Estimates, from a fitted model

Re: ML-estimated band gap of Cs1.4Rb0.6VAgSe4 [Fddd]
It's 1.37 eV.